According to ML-r2SCAN meta-GGA, W3BeB3 [Cmcm] has a solar absorptance of an opaque sample of 38.1 %.